| compound | symmetry | theory | formation energy from the elements [eV atom⁻¹] |
|---|---|---|---|
| tetragonal Zr$_{3}$Ti$_{2}$Zn | P4/mmm | ML-r2SCAN | -0.1 |
| hexagonal FrCaBr$_{3}$ | P6$_{3}$/mmc | ML-r2SCAN+rVV10 | -2.2 |
| monoclinic InH$_{19}$C$_{18}$S$_{2}$I$_{2}$N$_{4}$ | Cc | ML-r2SCAN+rVV10 | -0.1 |
| orthorhombic KHgF$_{3}$ | Pnma | ML-r2SCAN | -2.2 |
| MnAlGa2Rh2O12 | Cm | ML-r2SCAN+U | -1.7 |
| SrTi2 | I41/amd | ML-r2SCAN | 0.3 |
| triclinic Y$_{16}$Si$_{8}$Ag$_{16}$Ge$_{7}$Pb | P-1 | ML-r2SCAN | -0.6 |
| rhombohedral BaYMg$_{2}$Fe$_{4}$ | R-3m | ML-r2SCAN | 0.2 |